Estimates, from a fitted model

For each compound: ML-estimated thermal conductivity [W/(cm K)]; ML-estimated formation enthalpy [eV/atom]
Zr0.85Y0.15O1.926 | 0.0214, -3.78
BeAl1.96Cr0.04O4 | 0.252, -3.40
As3S4Cl | 0.0139, -0.27
BaNi0.3Zn0.7Ge | 0.0404, -0.54
NaAgS | 0.0092, -0.70
KMgBr3 | 0.0084, -1.94
Zr0.21Ti0.79NiSb | 0.0476, -0.62
BeZrS3 | 0.0325, -1.54